crystal & symmetry & system & functional & energy of formation [eV] \\
\hline
NaGe₃TaO₉ & P6̄c2 & neutral oxygen-site vacancy (V(O)), O-rich growth conditions & ML-r²SCAN & 3.33 \\
YIr₂Al₅ & Immm & neutral yttrium-site vacancy (V(Y)), Y-rich growth conditions & ML-r²SCAN & 3.80 \\
LaInTeO₆ & P312 & neutral oxygen-site vacancy (V(O)), O-rich growth conditions & ML-r²SCAN & 3.14 \\
CaSi2 & R-3m & neutral Ca vacancy, Ca-rich & ML-r²SCAN & 2.70 \\